Machine-learning estimates, not calculations

compound & theory & remark & separation work [J/m^2] \\
\hline
orthorhombic IrGe(011)/cubic Sc3InN(100) junction & surrogate r2SCAN+rVV10 & - & 3.08 \\
cubic MgAg(100)/monoclinic molybdenum dioxide (100) junction & surrogate r2SCAN+rVV10 & - & 2 \\
P4/mmm MnGa(001) on Cmcm Ta3N5(001) & surrogate r2SCAN+rVV10 & this method failed a lab check: work of separation & 2.97 \\
bcc vanadium(110)/B20 PdGa(110) junction & surrogate r2SCAN+rVV10 & - & 3.64 \\
rhombohedral barium titanate (11-20)/hexagonal gallium nitride (11-20) junction & surrogate r2SCAN+rVV10 & - & 1.15 \\
pyrite-type copper disulfide (110)/perovskite yttrium scandate (001) junction & surrogate r2SCAN+rVV10 & this method failed a lab check: work of separation & 1.38 \\
C2/m Pt3Si(110) on P42/mnm MgSb2O6(001) & surrogate r2SCAN+rVV10 & this method failed a lab check: work of separation & 2.43 \\
C2/m TaSb2(10-1) on P63/mmc MoTe2(0001) & surrogate r2SCAN+rVV10 & this method failed a lab check: work of separation & 0.33 \\